## Ca3Co3Fe2O12 (I41/acd, #142)
ML-r2SCAN+U and HSE06 results
high-frequency dielectric constant ε_∞: 6.5

## melt-quenched amorphous IGTO (Sn:In:Ga = 43:41:16)
ML-r2SCAN+rVV10 results
remark: a learned potential made the glass
ΔE_f: -1.8 eV atom⁻¹

## Li2RuMg3 (P63/mmc, #194)
ML-r²SCAN results
estimated bandgap energy: 0.0 eV

## ZnxCd1−xSe (x = 0.3125)/CdxMg1−xSe (x = 0.5625) interface (substrate: InP(001))
ML-HSE06 with spin–orbit coupling results
remark: this method failed a lab check
conduction band offset (Cd0.5625Mg0.4375Se relative to Zn0.3125Cd0.6875Se): 0.3 eV

## Ba2ZnSi2O7 (P-421m)
ML-r2SCAN0 results
remark: without LO-TO splitting
highest Γ-point phonon frequency: 1026 1/cm

## WGe2 on InP(110)
ML-r²SCAN results
interfacial energy γ: 1.2 J m-2

## Hf2Ti2Os3Ru (C2/c, #15)
ML-r²SCAN results
ΔE_f: -0.7 eV atom⁻¹

## Cu2Ag2AsPO7F2 (Pnma)
ML-PBEsol+U results
high-frequency dielectric constant ε_∞: 4.1

## MgNi4O5 (Immm, #71)
ML-r2SCAN+U results
remark: without LO-TO splitting
highest Γ-point phonon frequency: 549 1/cm

## KGaO2 (Cc), (010) surface
ML-r²SCAN results
IP: 4.4 eV

## melt-quenched amorphous lanthanum tellurium oxide (Te/(La+Te) = 0.38)
ML-HSE results
remark: a learned potential made the glass
estimated gap with tail states: 4.1 eV

## Y11Ru4In9 (Cmmm)
ML-r²SCAN results
estimated bandgap energy: 0.0 eV

## K3Cu3As2 (R-3m), (0001) surface
ML-r²SCAN results
DFT-r2SCAN adsorption energy of atomic fluorine: -0.9 eV

## Ge3Se4(100) surface (C2/m, #12)
ML-r2SCAN+rVV10 results
work function φ: 5.1 eV

## melt-quenched amorphous aluminum tantalum yttrium oxide (Ta/(Al+Ta+Y) = 0.32, Y/(Al+Ta+Y) = 0.28)
ML-r2SCAN+rVV10 results
remark: a learned potential made the glass
material density: 5.8 g/cc

## film of orthorhombic Ag2GeS3(110) on monoclinic ScAl3N4(010) [wurtzite (11-20)]
ML-r2SCAN+rVV10 with HSE06 band edges results
valence band offset (Ag2GeS3 relative to ScAl3N4): 1.2 eV